Surrogate-model predictions

When the complex formed by tin at the aluminum position and indium at the aluminum position (Sn_Al–In_Al) in aluminium nitride is calculated with estimated HSE06, the binding energy (positive if they attract) (between neutral defects) is 0.03 eV.
When the complex formed by the copper interstitial and tin at a substitutional site (Cu_i–Sn_Ge) in germanium is calculated with ML-HSE06, the binding energy (positive if they attract) (Fermi level at the conduction band's bottom) is 0 eV.
We ran ML-predicted HSE06 on the complex formed by silicon at the zinc position and fluorine at the oxygen position (Si_Zn–F_O) in zinc monoxide and found that its binding energy (positive if they attract) (between neutral defects) is -1.35 eV.
When the complex formed by a silicon antisite on the carbon site and indium at the carbon position (Si_C–In_C) in 4H-carborundum is calculated with surrogate HSE06, the binding energy (positive if they attract) (In_C(0) + Si_C(0) → In_C–Si_C(0)) is 0.31 eV.
We ran estimated HSE06 on the complex formed by the sodium interstitial and arsenic at the silicon position (Na_i–As_Si) in quartz (silicon(IV) oxide) [P3221, trigonal] and found that its binding energy (positive if they attract) (As_Si(-1) + Na_i(-1) → As_Si–Na_i(-2)) is 0.82 eV.
We ran surrogate HSE06 on Cu on B's site next to Mg on B's site in h-BN [P63/mmc] and found that its binding energy (positive if they attract) (Cu_B(0) + Mg_B(0) → Cu_B–Mg_B(0)) is 1.71 eV.
We ran estimated HSE06 on Ga on Al's site next to interstitial N in alpha-Al2O3 [R-3c] and found that its binding energy (positive if they attract) (between neutral defects) is 0.05 eV.
We ran estimated HSE06 on Br on Si's site next to interstitial O in diamond cubic Si [Fd-3m] and found that its binding energy (positive if they attract) (Br_Si(+1) + O_i(0) → Br_Si–O_i(+1)) is 0.48 eV.
We ran estimated HSE06 on Na on Mg's site next to interstitial F in MgO [Fm-3m] and found that its binding energy (positive if they attract) (Fermi level at the conduction band's bottom) is -0.03 eV.
When the complex formed by sulfur at the oxygen position and rhenium at the indium position (S_O–Re_In) in bixbyite diindium trioxide [Ia-3, cubic] is calculated with surrogate HSE06, the binding energy (positive if they attract) (Re_In(+3) + S_O(0) → Re_In–S_O(+3)) is 0.03 eV.
We ran ML-estimated HSE06 on the complex formed by the nickel interstitial and germanium at the gallium position (Ni_i–Ge_Ga) in gallium mononitride and found that its binding energy (positive if they attract) (Ge_Ga(+1) + Ni_i(0) → Ge_Ga–Ni_i(+1)) is 0.04 eV.
We ran ML-predicted HSE06 on As on Ge's site next to Ga on Ge's site in rutile GeO2 [P42/mnm] and found that its binding energy (positive if they attract) (between neutral defects) is 3.97 eV.
We ran ML-estimated HSE06 on the complex formed by yttrium at the zirconium position and niobium at the silicon position (Y_Zr–Nb_Si) in zircon (ZrSiO4) and found that its binding energy (positive if they attract) (Fermi level at mid-gap) is 0.42 eV.
When Y on Sc's site next to interstitial Mn in cubic Sc2O3 [Ia-3] is calculated with estimated HSE06, the binding energy (positive if they attract) (Y_Sc(0) + Mn_i(+2) → Y_Sc–Mn_i(+2)) is 0.14 eV.
When the complex formed by an oxygen vacancy and tungsten at the lanthanum position (V_O–W_La) in hexagonal lanthanum sesquioxide [P-3m1, trigonal] is calculated with ML-HSE06, the binding energy (positive if they attract) (W_La(0) + v_O(0) → W_La–v_O(0)) is 0.74 eV.
We ran surrogate HSE06 on La on Si's site next to Si on N's site in β-Si3N4 [P63/m] and found that its binding energy (positive if they attract) (between neutral defects) is 3.64 eV.
When F on O's site next to interstitial Na in β-Ga2O3 [C2/m] is calculated with ML-predicted HSE06, the binding energy (positive if they attract) (Fermi level at the host's own trapped hole's level) is -0.38 eV.
When the complex formed by the fluorine interstitial and the carbon interstitial (F_i–C_i) in m-hafnium(IV) oxide is calculated with ML-estimated HSE06, the binding energy (positive if they attract) (C_i(+4) + F_i(-1) → C_i–F_i(+3)) is 1.56 eV.
When the complex formed by the nickel interstitial and scandium at the zirconium position (Ni_i–Sc_Zr) in monoclinic zirconium(IV) oxide is calculated with surrogate HSE06, the binding energy (positive if they attract) (Sc_Zr(-1) + Ni_i(+1) → Sc_Zr–Ni_i(0)) is 0.52 eV.
We ran surrogate HSE06 on the complex formed by the fluorine interstitial and chlorine at the oxygen position (F_i–Cl_O) in cuprite (red copper oxide) and found that its binding energy (positive if they attract) (between neutral defects) is 2.19 eV.
When the complex formed by selenium at the germanium position and arsenic at the silicon position (Se_Ge–As_Si) in zincblende SiGe [F-43m, cubic] (ordered arrangement of the alloy atoms) is calculated with surrogate HSE06, the binding energy (positive if they attract) (As_Si(+1) + Se_Ge(0) + e⁻ → As_Si–Se_Ge(0)) is 0.94 eV.
We ran ML-estimated HSE06 on the complex formed by the vanadium interstitial and molybdenum at the tungsten position in 2H-tungsten(IV) selenide and found that its binding energy (positive if they attract) (between neutral defects) is 0.05 eV.
When the complex formed by hafnium at the zinc position and hafnium at the zinc position (Hf_Zn–Hf_Zn) in zinc telluride is calculated with ML-predicted HSE06, the binding energy (positive if they attract) (Hf_Zn(+2) + Hf_Zn(+2) → Hf_Zn–Hf_Zn(+4)) is -1.16 eV.
We ran estimated HSE06 on the complex formed by a phosphorus vacancy and selenium at the phosphorus position (V_P–Se_P) in gallium monophosphide and found that its binding energy (positive if they attract) (Fermi level at the valence band's top) is -0.45 eV.